Estimates from a network trained on simulations (not first-principles results)

NaAlBr₄ (sodium aluminum bromide) (space group I4̄); ML-r2SCAN+rVV10 shifted to the HSE06 gap; E_onset (direct absorption, α = 1/μm) 5.73 eV
Tl2Ti2BaO6 (space group C2/m); ML-r2SCAN+rVV10 shifted to the HSE06 gap; E_onset (direct absorption, α = 1/μm) 3.72 eV
KCrV₂SeS₆ (space group C2); ML-r2SCAN+rVV10 shifted to the HSE06 gap; E_onset (direct absorption, α = 1/μm) 1.77 eV
Nd₃IrO₆ (neodymium iridium oxide) (space group R3̄); ML-r2SCAN shifted to the HSE06 gap; E_onset (direct absorption, α = 1/μm) 3.64 eV
C₁₇H₁₃NO₄In (space group P2₁); ML-r2SCAN+rVV10 shifted to the HSE06 gap; E_onset (direct absorption, α = 1/μm) 3.75 eV
Ag₂TiCrO₆ (silver titanium chromium oxide) (space group R3); ML-r2SCAN shifted to the HSE06 gap; E_onset (direct absorption, α = 1/μm) 1.63 eV
CoTe₆O₁₃ (space group P1̄); ML-r2SCAN+U shifted to the HSE06 gap; E_onset (direct absorption, α = 1/μm) 3.97 eV
Mg₁₅PtTi₁₆O₄₈ (magnesium platinum titanium oxide) (space group P1); ML-r2SCAN shifted to the HSE06 gap; E_onset (direct absorption, α = 1/μm) 3.07 eV